Surrogate-model predictions

Q: What does ML-r2SCAN+rVV10 give for Cu(001) on top of scheelite-type CaMoO4(001) (remark: this method failed a lab check: a work of adhesion's change between two substrates)?
A: The reversible work per unit area to separate the interface into two free surfaces is 0.7 J m-2.

Task: estimate the ML-r2SCAN+rVV10 result for the P6_3/mmc Er(0001)/Cmcm ZrGe2(001) interface.
Answer: work per unit area to separate the interface into two free surfaces 2.89 J m-2

Task: estimate the ML-r2SCAN+rVV10 result for the I4_1md TaP(001)/Pnma Co2Si(001) interface.
Answer: work per unit area to separate the interface into two free surfaces 4.62 J m-2

Q: What does ML-r2SCAN+rVV10 give for the P4/mmm PdHg(110)/Fd-3m SrPd2(110) interface?
A: The work per unit area to separate the interface into two free surfaces is 2.17 J m-2.

Q: What does ML-r2SCAN+rVV10 give for I41/amd WB(001) on R-3m NaInSe2(11-20) (remark: this method failed a lab check: work of separation)?
A: The work per unit area to separate the interface into two free surfaces is 1.3 J m-2.

Q: What does ML-r2SCAN+rVV10 give for the Im-3m Cr(100)/R-3m Bi(01-15) interface?
A: The work per unit area to separate the interface into two free surfaces is 1.71 J m-2.

Q: What does ML-r2SCAN+rVV10 give for Pd(001) on top of MnP-type NiSi(210) (remark: this method has passed no lab check, and failed one on pairs that react)?
A: The reversible work per unit area to separate the interface into two free surfaces is 4 J m-2.

Task: estimate the ML-r2SCAN+rVV10 result for I41/a BaWO4(001) on I-42d ZnSnAs2(100).
Answer: work per unit area to separate the interface into two free surfaces 0.75 J m-2

Q: What does ML-r2SCAN+rVV10 give for the Fm-3m Th(111)/Pm-3m RuAl(100) interface?
A: The work per unit area to separate the interface into two free surfaces is 5.44 J m-2.

Task: estimate the ML-r2SCAN+rVV10 result for Pt3Sn(111) on top of rock salt-type BaO(001) (remark: this method failed a lab check: a work of adhesion's change between two substrates).
Answer: reversible work per unit area to separate the interface into two free surfaces 1.02 J m-2

Q: What does ML-r2SCAN+rVV10 give for the I4/m CsAgO(110)/P4_2/nmc ZrO2(101) interface?
A: The work per unit area to separate the interface into two free surfaces is 0.48 J m-2.

Task: estimate the ML-r2SCAN+rVV10 result for the Fm-3m NbN(100)/P6/mmm SrPd5(10-10) interface.
Answer: work per unit area to separate the interface into two free surfaces 2.79 J m-2

Task: estimate the ML-r2SCAN+rVV10 result for the Pm-3m LaZn(100)/Fm-3m TbTe(100) interface.
Answer: work per unit area to separate the interface into two free surfaces 1.36 J m-2

Task: estimate the ML-r2SCAN+rVV10 result for the Fm-3m TbAs(100)/Pa-3 PdAs2(100) interface.
Answer: work per unit area to separate the interface into two free surfaces 1.34 J m-2

Q: What does ML-r2SCAN+rVV10 give for Pb(111) on top of Fe2P-type Pd2Si(11−21) (remark: this method has passed no lab check, and failed one on pairs that react)?
A: The reversible work per unit area to separate the interface into two free surfaces is 1.57 J m-2.

Q: What does ML-r2SCAN+rVV10 give for the R-3c IrF3(01-12)/P6_3mc AlN(10-10) interface?
A: The work per unit area to separate the interface into two free surfaces is 1.83 J m-2.